Machine-learning estimates, not calculations

Task: estimate the ML-r2SCAN+rVV10 result for the InTe(111)/RbTbSe2(0001) interface (remark: this method failed a lab check: work of separation).
Answer: ideal work of separation 0.4 J m-2